Calculated results with some random noise added

{"compound": "wurtzite GaN", "system": "complex of B in place of one Ga atom and a Zn atom occupying a Ga site", "method": "approximate HSE06", "binding energy in the neutral charge state [eV]": -0.09}
{"compound": "HfO2", "space_group": "Pca21", "system": "Si_Hf substitutional defect immediately neighbouring the Al-on-Hf substitution", "method": "approximate HSE06", "binding energy (positive if they attract) (between neutral defects) [eV]": 0.91}